Surrogate-model predictions

[ML-estimated r2SCAN] orthorhombic YF3, Cr in interstitial configuration with charge +2: migration barrier = 1.55 eV
[estimated HSE06] monoclinic ZrO2 (P21/c), C_Zr-C_i pair: binding energy associated with C_Zr(-2) + C_i(-2) → C_Zr–C_i(-4) = 2.34 eV
[surrogate HSE06] bixbyite Sc2O3, Sc-site Mn with an adjacent Sc vacancy with charge +1: energy barrier for diffusion (excluding formation) = 2.84 eV
[surrogate HSE06] polar orthorhombic HfO2, nearest-neighbor pair of a F_i interstitial and Mg on the Hf site: binding energy for E_F pinned at the conduction band's bottom = 0.05 eV
[ML-estimated HSE06] SrTiO3 (I4/mcm), nitrogen migration by the vacancy mechanism, tetragonal, on O's site, paired with a vacancy of O, charge -1: rate-limiting migration barrier = 2.29 eV
[ML-DFT-HSE06] diamond cubic Si (Fd-3m), interstitial O next to interstitial vanadium (V, which isn't a vacancy): binding energy (positive if they attract) (O_i(0) + vanadium_i(0) → O_i–vanadium_i(0)) = 0.66 eV
[ML-predicted HSE06] zinc-blende SiGe, O at a site normally held by Ge as a nearest neighbour of I at a site normally held by Ge, an ordered alloy: binding energy (positive if they attract) (I_Ge(+3) + O_Ge(0) → I_Ge–O_Ge(+3)) = 1.21 eV
[ML-HSE06] cubic In2O3, Cl_O-N_O pair (remark: shallow levels aren't counted): transition level above valence band (+5/+4) = 0.72 eV
[surrogate HSE06] rutile (TiO2), Be_Ti-Cl_O complex: energy gain upon Be_Ti(-2) + Cl_O(+1) → Be_Ti–Cl_O(-1) = 0.95 eV
[ML-predicted HSE06] wurtzite AlN (P63mc), Mo on Al's site next to interstitial Mn (remark: shallow levels aren't counted): ε(+4/+2) above the valence band maximum = 1.14 eV
[ML-estimated HSE06] rock-salt MgO, C atom occupying an O site paired with an In_Mg substitution (remark: shallow levels aren't counted): +7/+5 thermodynamic level below the CBM = 6.22 eV
[ML-r2SCAN] GeO2 (P42/mnm), +2 state of Sr(i), rutile: rate-limiting migration barrier = 0.71 eV
[surrogate HSE06] wurtzite GaN, Be_i-Li_i pair (remark: shallow levels aren't counted): location of ε(+3/+1) above the valence band edge = 2.88 eV
[ML-predicted HSE06] Y3Al5O12 (Ia-3d), As migration by the interstitial mechanism, garnet, charge -1: long-range migration barrier = 0.64 eV
[estimated HSE06] cubic Y2O3, nearest-neighbor pair of Te substituting for O and a N atom occupying an O site: binding energy of the neutral pair = 0.63 eV
[ML-HSE06] α-quartz SiO2, N on O's site next to Sc on Si's site: binding energy (positive if they attract) (N_O(+1) + Sc_Si(+1) → N_O–Sc_Si(+2)) = 2.99 eV
[ML-predicted HSE06] HfZrO4 (Pc), zinc in place of one zirconium atom beside substitutional cadmium on the zirconium sublattice, an ordered alloy (remark: shallow levels aren't counted): +1/0 transition level relative to the CBM (downward) = 5.11 eV
[ML-estimated HSE06] 3C-SiC (F-43m), Be_C substitutional defect immediately neighbouring an extra H atom between lattice sites (remark: shallow levels aren't counted): transition level below conduction band (+1/0) = 1.82 eV
[estimated r2SCAN] fluorite CaF2, interstitially diffusing Hf [0]: migration barrier = 1.55 eV
[ML-HSE06] hexagonal BN, Se at a N site paired with substitutional Y on the B sublattice (remark: shallow levels aren't counted): distance of the +2/+1 level below the conduction band = 5.14 eV
[ML-estimated r2SCAN] C (Fd-3m), Cr_C + V_C complex with charge -2, diamond-cubic: rate-limiting migration barrier = 7.39 eV
[ML-HSE06] ZnO (P63mc), interstitial Ga atom in charge state +1, wurtzite: migration barrier = 0.83 eV
[ML-HSE06] orthorhombic Si2N2O, F_O substitution paired with hafnium replacing a silicon atom: binding energy (positive if they attract) (F_O(+1) + Hf_Si(0) → F_O–Hf_Si(+1)) = 0.78 eV
[estimated r2SCAN] CdTe (F-43m), N_int with charge -1, zinc-blende: energy barrier for diffusion (excluding formation) = 0.93 eV